These calculated values have been blurred a little, so none is exact.

The entry for crystalline NbZrC$_{2}$/amorphous zirconia, interfacial oxygen 7 nm⁻² (remark: a learned potential made the glass) records the approximate r2SCAN unrelaxed work of separation as 2.10 J/m².
For crystalline Ru$_{3}$Zr/amorphous zirconia, interfacial oxygen 2 nm⁻² (remark: a learned potential made the glass), the approximate r2SCAN unrelaxed work of separation is about 4.2 J/m².
We consider monolayer MoSe2 on TiN(110), for which the approximate r2SCAN+rVV10 unrelaxed work of separation is about 1.3 J/m².
The approximate r2SCAN result for the unrelaxed work of separation of crystalline TiAlN$_{2}$/amorphous alumina, interfacial oxygen 2 nm⁻² (remark: a learned potential made the glass) is about 3.68 J/m².
For crystalline AgW on amorphous Al2O3 (remark: a learned potential made the glass), the unrelaxed work of separation at the approximate r2SCAN level of theory is about 1.63 J/m².
For the unrelaxed work of separation of crystalline MoTaC$_{2}$/amorphous hafnium oxide, interfacial oxygen 4.5 nm⁻² (remark: a learned potential made the glass), approximate r2SCAN yields about 3.10 J/m².
Note on crystalline Al$_{3}$Ta/amorphous hafnium oxide, interfacial oxygen 4.5 nm⁻² (remark: a learned potential made the glass): unrelaxed work of separation with approximate r2SCAN is about 3.12 J/m².
When Os$_{3}$Ta/amorphous silica (remark: a learned potential made the glass) is treated with approximate r2SCAN, the unrelaxed work of separation is about 2.06 J/m².
The approximate r2SCAN+rVV10 result for the unrelaxed work of separation of a scandium(10$\bar{1}$0) contact to 1L-TiS$_{3}$ (remark: the sheet didn't stay whole) is about 4.74 J/m².
Checked the approximate r2SCAN unrelaxed work of separation for crystalline NbZr/amorphous hafnium oxide, interfacial oxygen 7 nm⁻² (remark: a learned potential made the glass) and got about 2.96 J/m².
What does approximate r2SCAN+rVV10 give for the unrelaxed work of separation of monolayer GeSe on In(001)? 0.2 J/m².
For crystalline Re$_{3}$Zn/amorphous hafnium oxide, interfacial oxygen 2 nm⁻² (remark: a learned potential made the glass), the unrelaxed work of separation at the approximate r2SCAN level of theory is about 1.1 J/m².
In this work, the unrelaxed work of separation for IrNi/amorphous hafnium oxide (remark: a learned potential made the glass) at the approximate r2SCAN level is 2.3 J/m².
Approximate r2SCAN+rVV10 puts the unrelaxed work of separation for a titanium(10$\bar{1}$0) contact to 1L-MoTe$_{2}$ (remark: the sheet didn't stay whole) at 1.7 J/m².
Applied to a nickel disilicide (111) contact to 1L-PdS$_{2}$ (remark: the sheet didn't stay whole), approximate r2SCAN+rVV10 gives the unrelaxed work of separation as 1.66 J/m².
The value we adopt for the approximate r2SCAN unrelaxed work of separation of Ag$_{3}$Zr/amorphous hafnium oxide (remark: a learned potential made the glass) is 1.71 J/m².
